Learned estimates of DFT results:

1. BaZn6Ge2 (P4/mmm): ML-r²SCAN estimated band-gap energy 0.00 eV
2. Ga₂Te₅ bilayer: ML-r2SCAN+rVV10 (remark: this method failed a lab check) W_sep 0.280 J/m2
3. Hg₃SeS₂ (C2, #5), N substitutional on S (N_S), Δμ at the growth limit of lowest defect ΔHf: ML-r2SCAN with HSE06 band edges (remark: further charges may be stable) ΔHf (EF = E_VBM + Eg/2) 3.71 eV
4. non-crystalline SiSrOxNy (Si:Sr = 68:32, O:N = 72:28): ML-r²SCAN (remark: a learned potential made the glass) form. energy -2.50 eV atom⁻¹